{"formula": "LuPO4(110) on top of LiI(100)", "xc": "ML-r2SCAN+rVV10 with HSE06 band edges", "Ev(LuPO4) - Ev(LiI) [eV]": -3.11}